Estimated by a model fitted to DFT

Within surrogate r²SCAN+rVV10, I4/mmm MoSi2(001) on Fm-3m K2SiF6(110) (remark: this method failed a lab check: work of separation) is found to have a work of separation W_sep of 0.3 J m⁻².
Within surrogate r²SCAN+rVV10, Al3Sc(111) on ReB2(10−10) (rhenium diboride structure) (remark: this method has passed no lab check, and failed one on pairs that react) is found to have a work of separation W_sep of 4.3 J m⁻².
Within surrogate r²SCAN+rVV10, Immm V3B4(001) on Imm2 SrSi6N8(100) (remark: this method failed a lab check: work of separation) is found to have a work of separation W_sep of 2.9 J m⁻².
SrCuAs(10-10) on top of ZnCr2O4(100) was studied in surrogate r²SCAN+rVV10, where its work of separation W_sep equals 2.2 J m⁻².
R-3m B(01-12) on R3m Ga3PO7(11-20) was studied in surrogate r²SCAN+rVV10, where its work of separation W_sep equals 3.7 J m⁻².
Within surrogate r²SCAN+rVV10, cubic TaN(100) on top of Cs2P3(001) (remark: this method failed a lab check: work of separation) is found to have a work of separation W_sep of 0.3 J m⁻².
Within surrogate r²SCAN+rVV10, Lu(10-10) on top of TiSi2(010) [Cmcm] is found to have a work of separation W_sep of 3.6 J m⁻².
HfRu(100) on top of La2SiO5(100) was studied in surrogate r²SCAN+rVV10 (remark: this method failed a lab check: work of separation), where its work of separation W_sep equals 1.9 J m⁻².